Compound & Space group & Theory & Compression modulus [GPa] \\
\hline
Am1 F1 O1 & P4/nmm & ML-r²SCAN & 123 \\
Co1 Cr5 Ru1 W1 Zr1 & Pmm2 & ML-r²SCAN & 167 \\
Ti3Rh2Pd3 & P-62m & ML-r²SCAN & 193 \\
Au8 Mg1 Rh2 Zn8 & Pm & ML-r²SCAN & 136 \\